About these data: all values are estimated by a machine-learned model of the named method and are neither calculated nor measured. Some random noise has been added.

The short answer is that the estimated DFT-r2SCAN segregation energy per atom (most stable interface position minus a position inside the semiconductor) for one manganese atom in an interstitial position sitting between the W film and the Si(001) surface (remark: an idealized interface) is -2.45 eV.
In the case of a single tin atom replacing Si at the boundary between Si(001) and a film of Nb (bcc) (remark: an idealized interface), the interfacial segregation energy (energy at the preferred interface site, taking the semiconductor interior as zero) from estimated DFT-r2SCAN is -0.14 eV.
Entry for a single scandium interstitial sitting between the PtSn4 film and the Si(110) surface (remark: an idealized interface): estimated DFT-r2SCAN energy of segregation (dopant at the optimal interface site minus dopant in the semiconductor) = about -2.1 eV.
The estimated DFT-r2SCAN prediction for the interface segregation energy (referenced to the dopant inside the semiconductor, negative if the best interface site attracts it) of germanium on a host lattice site at the interface that Si(110) forms with NiGe (MnP type) (remark: an idealized interface) is about 0.07 eV.
Our estimated DFT-r2SCAN estimate of the interfacial segregation energy (energy at the preferred interface site, taking the semiconductor interior as zero) for an interface between V5Si3 and SiGe(001) containing the C_Si substitutional defect (remark: an idealized interface) is -2.1 eV.
In this work, the energy of segregation (dopant at the optimal interface site minus dopant in the semiconductor) for Pd5B2 on Si(111) with substitutional sulfur on the Si site at the interface (remark: an idealized interface) at the estimated DFT-r2SCAN level is -2.0 eV.
The estimated DFT-r2SCAN result for the best-site segregation energy (interface minus semiconductor interior) of an interstitial nitrogen atom at the buried interface of In0.8Nb0.2O1.7-covered Si(001) (remark: an idealized interface; a learned potential made the glass) is -1.45 eV.
In estimated DFT-r2SCAN, the interface segregation energy (lowest-energy interface site minus semiconductor bulk site) associated with interstitial platinum at the plane of contact between LaGe and Si(001) (remark: an idealized interface) is -2.6 eV.
The estimated DFT-r2SCAN value of the solute segregation energy (energy with the dopant at its preferred interface site less that with it in the semiconductor) for the IrO2 (rutile type)/Si(110) heterointerface hosting interstitial sodium (remark: an idealized interface) is -2.8 eV.
Note on a substitutional beryllium atom in the interfacial region of Gd/Si(001) (remark: an idealized interface): solute segregation energy (energy with the dopant at its preferred interface site less that with it in the semiconductor) with estimated DFT-r2SCAN is about -1.80 eV.
We report the estimated DFT-r2SCAN best-site segregation energy (interface minus semiconductor interior) for the As_Ge substitutional defect at the interface of Ge(001) with an overlayer of Ti (remark: an idealized interface) as -2.0 eV.
Turning to Al2O3 on Si3Ge(001) with antimony at a site normally held by Si at the interface (remark: an idealized interface; a learned potential made the glass), the estimated DFT-r2SCAN segregation energy (best interface site versus semiconductor bulk, negative values favour pile-up) amounts to -0.9 eV.
Estimated DFT-r2SCAN | an extra zirconium atom between lattice sites at the plane of contact between RhGe (MnP type) and Si(001) (remark: an idealized interface) | segregation energy (best interface site versus semiconductor bulk, negative values favour pile-up) | about -2.8 eV
The short answer is that the estimated DFT-r2SCAN interface segregation energy (referenced to the dopant inside the semiconductor, negative if the best interface site attracts it) for the Hf_i defect at the interface of RhSn2 (relaxed from COD 1523795) on Si(001) (remark: an idealized interface) is about -3.1 eV.
